Predictions of a model fitted to DFT for possibly hypothetical materials (not simulated directly)

Calculations on tetragonal Ba3In2 in P4/mmm with ML-DFT (r2SCAN) yield a K/G of 1.59.